tetragonal TlPd5P(100) surface [P4/mmm]
functional: ML-RPBE
E_ads(C) from RPBE: 2.7 eV